Machine-learning estimates, not calculations

compound & space group & system & theory & remark & result \\
\hline
bixbyite Sc2O3 & - & Cl occupying one O site directly beside the In-on-Sc substitution & ML-predicted HSE06 & shallow levels aren't counted & position of the +1/-1 level above the VBM 4.88 eV \\
wurtzite BeO & P63mc & complex of N at a site normally held by O and a vacancy left by a missing Be atom at nearest-neighbour separation & ML-predicted HSE06 & shallow levels aren't counted & energy of the +1/0 transition above the valence band top 2.4 eV \\